These calculated values have been blurred a little, so none is exact

[approximate HSE06] rhombohedral LaAlO3 (R-3c), Si in place of one Al atom paired with a Si atom occupying an Al site: fixed-charge binding energy for Si_Al(+1) + Si_Al(+1) → Si_Al–Si_Al(+2) = -0.33 eV
[approximate HSE06] 2H-MoS2 (P63/mmc), F occupying one S site paired with one N atom in place of a host S atom at nearest-neighbour distance: binding energy for all-neutral constituents = 1.25 eV
[approximate HSE06] wurtzite GaN, V_Ga-V_N complex: binding energy of the neutral pair = 3.91 eV
[approximate HSE06] zinc-blende GaAs (F-43m), nearest-neighbor pair of a vacant As site and Se in place of one As atom (remark: the host may rearrange around Se_As–v_As(0); Se_As–v_As can rearrange into a lower defect; v_As can rearrange into a lower defect): equilibrium binding energy at mid-gap = 0.1 eV
[approximate HSE06] diamond (C), O substituting for C paired with Sn at a C site: binding energy (positive if they attract) (O_C(+2) + Sn_C(0) → O_C–Sn_C(+2)) = 2.9 eV
[approximate HSE06] wurtzite AlN (P63mc), Hf on Al's site next to Y on Al's site: binding energy when E_F lies at mid-gap = -0.32 eV
[approximate HSE06] β-Si3N4, B on Si's site next to Hf on Si's site: energy lowering upon pairing, B_Si(-1) + Hf_Si(0) → B_Si–Hf_Si(-1) = 0.6 eV
[approximate HSE06] baddeleyite (ZrO2), Ga at a site normally held by Zr with one F atom in an interstitial position as its nearest neighbour (remark: the host may rearrange around F_i(0); F_i can rearrange into a lower defect): binding energy (positive if they attract) (between neutral defects) = 2.19 eV
[approximate HSE06] InGaZnO4 (P2/m), interstitial oxygen beside hafnium at an indium site, an ordered alloy: binding energy for Hf_In(+1) + O_i(-2) → Hf_In–O_i(-1) = 1.24 eV
[approximate HSE06] silicon, nearest-neighbor pair of interstitial F and As on the Si site: binding energy of the +2 complex = -0.02 eV
[approximate HSE06] zinc-blende SiGe (F-43m), C on Si's site next to interstitial H, an ordered alloy (remark: C_Si–H_i(-1) can rearrange into a lower defect; C_Si–H_i can rearrange into a lower defect; C_Si(0) can rearrange into a lower defect): binding energy evaluated at the conduction band's bottom = 0.66 eV
[approximate HSE06] zircon-type HfSiO4, P on Si's site next to Ti on Hf's site: binding energy (positive if they attract) (P_Si(+1) + Ti_Hf(-2) → P_Si–Ti_Hf(-1)) = 1.02 eV
[approximate HSE06] monoclinic HfO2, Sn_Hf substitutional defect paired with Ta substituting for Hf at nearest-neighbour distance: defect-pair binding energy for Sn_Hf(0) + Ta_Hf(+1) → Sn_Hf–Ta_Hf(+1) = 0.05 eV
[approximate HSE06] Si2N2O (Cmc21), F on O's site next to a vacancy of Si (remark: the host may rearrange around F_O–v_Si(+1); v_Si can rearrange into a lower defect): defect-pair binding energy for F_O(+1) + v_Si(0) → F_O–v_Si(+1) = 3.63 eV
[approximate HSE06] cuprite Cu2O, Cl substituting for O paired with a Mg_Cu substitution (remark: Cl_O–Mg_Cu(0) can rearrange into a lower defect; Cl_O–Mg_Cu can rearrange into a lower defect; the host may rearrange around Cl_O(-1)): binding energy (positive if they attract) (Cl_O(-1) + Mg_Cu(+1) → Cl_O–Mg_Cu(0)) = 0.55 eV
[approximate HSE06] zinc-blende ZnS, missing Zn atom beside Al replacing a Zn atom (remark: the host may rearrange around Al_Zn–v_Zn(+1)): binding energy (positive if they attract) (Al_Zn(+1) + v_Zn(0) → Al_Zn–v_Zn(+1)) = 0.58 eV